# Properties predicted by machine learning for known or invented materials (not simulated directly)

Calculations on N substituting for O (NO) in Pt₂Ag₂OS₃ [C2] (growth conditions giving the lowest defect formation energy) with ML-r²SCAN with HSE06 band edges (remark: further charges may be stable) yield a defect formation energy at the valence band maximum (q = 0) of 3.0 eV.
Calculations on a Ca-on-Ag antisite defect (CaAg) in YAgCaS₃ [P2₁/m] (growth conditions giving the lowest defect formation energy) with ML-r²SCAN with HSE06 band edges (remark: further charges may be stable) yield a defect formation energy at the valence band maximum (q = 0) of 3.0 eV.
With ML-r²SCAN+rVV10 with HSE06 band edges, we obtain for an O-on-Zn antisite defect (OZn) in Zn₃OSe₂ [Cc] (growth conditions giving the lowest defect formation energy) (remark: further charges may be stable) a defect formation energy at the valence band maximum (q = 0) of 3.1 eV.
Calculations on C on P's site in SrBe2P2 [I4/mcm] (in the growth that favours it most) with ML-r²SCAN with HSE06 band edges (remark: further charges may be stable) yield a defect formation energy at the valence band maximum (q = 0) of 2.2 eV.
Calculations on B substituting for Si (BSi) in MgCu₂SiSe₂S₂ [Fmm2] (growth conditions giving the lowest defect formation energy) with ML-r²SCAN with HSE06 band edges (remark: further charges may be stable) yield a defect formation energy at the valence band maximum (q = 0) of 1.7 eV.
Calculations on a Si-on-Te antisite defect (SiTe) in Al₂TeSi [I4̄2d] (growth conditions giving the lowest defect formation energy) with ML-r²SCAN+rVV10 with HSE06 band edges (remark: further charges may be stable) yield a defect formation energy at the valence band maximum (q = 0) of 2.4 eV.
With ML-r²SCAN+rVV10 with HSE06 band edges, we obtain for Sb vacancy in GeSb2Se4 [R-3m] (in the growth that favours it most) (remark: further charges may be stable) a defect formation energy at the valence band maximum (q = 0) of 0.2 eV.
With ML-r²SCAN with HSE06 band edges, we obtain for a Te monovacancy (VTe) in SnTe₂ [I4̄2d] (growth conditions giving the lowest defect formation energy) (remark: further charges may be stable) a defect formation energy at the valence band maximum (q = 0) of 0.8 eV.